Estimated by a model fitted to DFT

orthorhombic FeAl6(100) grown on cubic TiRe(110) was studied in ML-estimated r2SCAN+rVV10, where its work of separation equals 4.1 J/m2.

Within ML-estimated r2SCAN+rVV10, I4/mmm WSi2(101) on P63/mmc SrCuAs(0001) (remark: this method failed a lab check: work of separation) is found to have a work of separation of 1.2 J/m2.

Ir(111) on LaScO3(010) (orthorhombic perovskite structure) was studied in ML-estimated r2SCAN+rVV10 (remark: this method failed a lab check: a work of adhesion's change between two substrates), where its work of separation equals 1.5 J/m2.

Within ML-estimated r2SCAN+rVV10, orthorhombic ZnSb(010) grown on tetragonal LaOCl(001) is found to have a work of separation of 0.2 J/m2.

cubic ScPd3(111) grown on cubic Au(111) was studied in ML-estimated r2SCAN+rVV10, where its work of separation equals 3.2 J/m2.

Within ML-estimated r2SCAN+rVV10, cubic TiRu(111) grown on hexagonal BaAl2O4(0001) (remark: this method failed a lab check: work of separation) is found to have a work of separation of 2.2 J/m2.

Fm-3m MgO(100) on I-42m Cu2ZnGeS4(001) was studied in ML-estimated r2SCAN+rVV10, where its work of separation equals 0.5 J/m2.

cubic RbBr(100) grown on rhombohedral NiTiO3(10-11) was studied in ML-estimated r2SCAN+rVV10, where its work of separation equals 0.5 J/m2.

cubic Nb(110) grown on tetragonal LiOH(001) was studied in ML-estimated r2SCAN+rVV10 (remark: this method failed a lab check: work of separation), where its work of separation equals 0.5 J/m2.

P6/mmm TaB2(0001) on I4/mmm Ba2PbO4(112) was studied in ML-estimated r2SCAN+rVV10 (remark: this method failed a lab check: work of separation), where its work of separation equals 3.3 J/m2.

Within ML-estimated r2SCAN+rVV10, P6/mmm CoSn(10-10) on P63/mmc InSe(0001) (remark: this method failed a lab check: work of separation) is found to have a work of separation of 0.8 J/m2.

Within ML-estimated r2SCAN+rVV10, rhombohedral Ni3Se2(10-11) grown on hexagonal ZrB2(11-20) is found to have a work of separation of 2.5 J/m2.

Im-3m W(110) on P-4m2 InGaP2(112) [zincblende (110)] was studied in ML-estimated r2SCAN+rVV10 (remark: this method failed a lab check: work of separation), where its work of separation equals 3.1 J/m2.

Within ML-estimated r2SCAN+rVV10, P6/mmm TaB2(0001) on Fd-3m LaRu2(110) is found to have a work of separation of 4.9 J/m2.

Within ML-estimated r2SCAN+rVV10, Fm-3m RbBr(110) on R-3m KErTe2(10-14) is found to have a work of separation of 0.3 J/m2.

Pm-3m ScPt3(111) on Fm-3m Cu(111) was studied in ML-estimated r2SCAN+rVV10, where its work of separation equals 3.5 J/m2.

Within ML-estimated r2SCAN+rVV10, TiN(001) on Ti-ended Ti2GaC(0001) (211 MAX structure) (remark: this method has passed no lab check, and failed one on pairs that react) is found to have a work of separation of 3 J/m2.

Within ML-estimated r2SCAN+rVV10, orthorhombic CaZrO3(100) grown on orthorhombic NdRhO3(100) is found to have a work of separation of 3.2 J/m2.

orthorhombic BaSiO3(001) grown on cubic SrSe(100) was studied in ML-estimated r2SCAN+rVV10, where its work of separation equals 0.8 J/m2.

Within ML-estimated r2SCAN+rVV10, orthorhombic CrB(010) grown on cubic CsPbBr3(100) (remark: this method failed a lab check: work of separation) is found to have a work of separation of 1.2 J/m2.

Pnma IrGe(001) on Pnma BaI2(101) was studied in ML-estimated r2SCAN+rVV10 (remark: this method failed a lab check: work of separation), where its work of separation equals 0.6 J/m2.

Within ML-estimated r2SCAN+rVV10, cubic BN(110) grown on cubic MgTe2(110) is found to have a work of separation of 0.4 J/m2.

Within ML-estimated r2SCAN+rVV10, Fd-3m Bi2Ru2O7(111) on Pm-3m TbMg(100) is found to have a work of separation of 4.9 J/m2.

cubic BAs(110) grown on orthorhombic LaYO3(100) was studied in ML-estimated r2SCAN+rVV10, where its work of separation equals 1.2 J/m2.